Machine-learning estimates, not calculations

- Cmc21 Cs2S3(110) on Fm-3m CdF2(111): ML-r2SCAN+rVV10 work of separation (WoS) 0.45 J/m2
- Pmmn TaNi3(010)/P2_13 cobalt monosilicide (100): ML-r2SCAN+rVV10 work of separation (WoS) 4.87 J/m2
- titanium nitride (001)/tungsten dioxide (111) interface: ML-r2SCAN+rVV10 (remark: this method has passed no lab check, and failed one on pairs that react) interfacial cleavage energy 1.68 J/m2
- Fm-3m cobalt(110)/Cmcm BaPdS2(110): ML-r2SCAN+rVV10 (remark: this method failed a lab check: work of separation) work of separation (WoS) 1.61 J/m2
- Pm-3m BaMoO3(100)/Pnma SrNbO3(010): ML-r2SCAN+rVV10 work of separation (WoS) 3.21 J/m2
- copper(001)/zinc aluminate (001) interface: ML-r2SCAN+rVV10 (remark: this method failed a lab check: a work of adhesion's change between two substrates) interfacial cleavage energy 0.99 J/m2
- P6_3/mmc vanadium phosphide (10-10)/Fd-3m HfMo2(111): ML-r2SCAN+rVV10 work of separation (WoS) 4.23 J/m2
- R-3m KErS2(0001) on R-3m KBiS2(11-20): ML-r2SCAN+rVV10 work of separation (WoS) 0.4 J/m2